Learned estimates of DFT results:

an ML model of the study of adsorption in HSE06+D4 (starting from r2SCAN's structures) run on In1 Ru1 Zr1(10-11) slab (space group #189) finished: ΔE_ads(H₂O) at the HSE06-D4 level = -1.02 eV